Estimates, from a fitted model

Each compound, then its ML-estimated atomic volume Ω [Å^3]
KMn3Si2O9 = 12.28
Sr$_{4}$RhVO$_{8}$ = 13.85
CoP$_{2}$Pb$_{2}$O$_{8}$ = 13.72
Mg$_{0.9}$Cd$_{0.1}$MoO$_{4}$ = 14.00
Nd$_{2}$In$_{3}$Au (P2$_{1}$/c) = 25.2
CuFeF$_{0.4}$Cl$_{3.6}$ = 21.7
Zn$_{2}$O$_{2}$CCl$_{2}$ = 18.59
MoLi$_{6}$C$_{2}$S$_{2}$NO = 13.19
Fe2TeBr2O3 = 19.52
AgSiF₇ = 13.24
LiMnO$_{3}$ = 9.15
NaLi$_{1.6}$Mn$_{0.4}$H$_{4}$S$_{2}$NO$_{8}$ = 10.32
BH$_{10}$Ti$_{3}$NF$_{4}$ = 9.01
YbCu$_{11}$ = 13.05
Sr$_{2}$Ca$_{5}$SiW$_{2}$N$_{10}$ = 15.14
Ag$_{2}$NiGeO$_{4}$ = 12.97